All values below are estimates from a machine-learned model of what the named method would give, not calculations or measurements. Some random noise has been added.

Question: For the Ti_i defect sitting between the Pd (fcc) film and the Ge (001) surface (remark: an idealized interface), what is the segregation energy (dopant energy at the best interface site minus that inside the semiconductor) in ML-predicted DFT-r2SCAN? Answer: -2.3 eV.
For the complex binding energy (neutral defects, positive if bound) of a Nb dopant on a Ge site complexed with a Ta dopant on a Si site (Nb_Ge–Ta_Si) in zinc blende GeSi (an ordered alloy), ML-predicted DFT-HSE06 yields 2.27 eV.
Turning to the RhGa/SiGe (110) heterointerface hosting the Te_Si substitutional defect (remark: an idealized interface), the ML-predicted DFT-r2SCAN dopant segregation energy (best interface site relative to the semiconductor interior, negative if the interface is preferred) amounts to -1.2 eV.
Note on substitutional magnesium sitting between the a-Al0.7Ca0.3O1.35 film and the SiGe3 (001) surface (remark: an idealized interface; a learned potential made the glass): dopant segregation energy (positive if the dopant prefers the semiconductor interior to every interface site) with ML-predicted DFT-r2SCAN is about -2.8 eV.
The ML-predicted DFT-HSE06 data give the interstitial trapping energy for an extra zirconium atom between lattice sites added to a cluster of four In substituted next to a vacancy in Ge (remark: all defects neutral) as 1.5 eV.
Entry for Li on Si's site next to S on Si's site in zinc-blende SiGe (F-43m, an ordered alloy): ML-predicted DFT-HSE06 complex binding energy for neutral defects (positive if bound) = about 1.9 eV.
In the case of the La (111)/W-terminated tungsten carbide-structured WC (0001) interface with 2.3 oxygen atoms per square nanometre (remark: this method has passed no lab check, and failed one on pairs that react), the relaxed work of separation (impurity left on the energetically preferred surface) from ML-predicted r²SCAN+rVV10 is 2.3 J/m^2.
If ML-predicted r²SCAN+rVV10 is used for a film of Pt (111) on fluorite-structured CeO2 (111) with 7.9e14 atoms/cm² of hydrogen at the interface (remark: this method failed a lab check: a work of adhesion's change between two substrates), the resulting relaxed separation work (lower of the values for leaving the impurity on the film or on the substrate) is 1.0 J/m^2.
Note on one molybdenum atom in an interstitial position at the interface between Zr and Si (111) (remark: an idealized interface): best-site segregation energy (interface minus semiconductor interior) with ML-predicted DFT-r2SCAN is -3.3 eV.
For a system consisting of interstitial B next to interstitial Zr in diamond-cubic Ge (Fd-3m), the ML-predicted DFT-HSE06 binding energy (neutral pair from neutral constituents, positive = bound) is 1.75 eV.
Note that the ML-predicted DFT-HSE06 cluster binding energy (isolated neutral vacancy and dopants minus the neutral cluster) for a dopant-vacancy complex of composition Be2SeV in diamond-cubic Ge (Fd-3m) is 3.4 eV.
For a system consisting of substitutional beryllium on the Ge site at the boundary between Ge (110) and a film of V3Ge (remark: an idealized interface), the ML-predicted DFT-r2SCAN segregation energy (negative when the best interface site is more stable than a site inside the semiconductor) is about -0.3 eV.
The ML-predicted DFT-r2SCAN prediction for the separation energy per unit area (after relaxation, impurity kept on the side that minimizes the energy) of Pd (001)/rock salt-structured NbN (001) with chlorine at 6.2 atoms per nm² between film and substrate (remark: not checked against measurements) is about 0.60 J/m^2.
Applied to the Zn_Si-V_N complex in β-N4Si3 (P63/m, No. 176), ML-predicted DFT-HSE06 gives the pairing energy (neutral defects, energy released on pairing) as 5.4 eV.
Checked the ML-predicted DFT-r2SCAN work of adhesion (energy per area to part the interface into relaxed surfaces, leaving the impurity where the energy is lower) for the Co (0001)/Al-terminated 211 MAX-structured V2AlC (0001) stack with 1.4e15 chlorine atoms per square centimetre between the layers (remark: not checked against measurements) and got 1.7 J/m^2.
As for Cu on Si's site next to Mn on Si's site in diamond cubic Si (Fd-3m), the pair binding energy for neutral pair from neutral constituents (energy released on pairing) with ML-predicted DFT-HSE06 comes out at about 0.67 eV.
Density functional theory with ML-predicted DFT-r2SCAN puts the separation energy per unit area (after relaxation, impurity kept on the side that minimizes the energy) for FeSi-structured CoSi (110) coated with TiN (001), with an amount of nitrogen equivalent to 0.29 ML at the boundary (remark: not checked against measurements) at about 1.03 J/m^2.
